* orthorhombic tin(II) oxide (Pbcm, no. 57): ML-r2SCAN+rVV10 average lattice thermal conductivity κ_L at 300 K without isotope scattering (Boltzmann transport equation, r2SCAN) 6 W/m·K
* F in Ni at 900 K: ML-r2SCAN free energy change per solute atom on segregation from the bulk to grain boundaries -1.4 eV
* P6Pt2Au (Pnnm): ML-PBEsol + spin-orbit coupling electrical resistivity at 300 K 47 uOhm cm
* a-AgGeSbTe (atomic ratio Ag:Ge:Sb:Te = 14:43:31:12): ML-r2SCAN with HSE06's shift (remark: a learned potential made the glass; this method failed a lab check) estimated optical band gap E_g from the Tauc plot 0.3 eV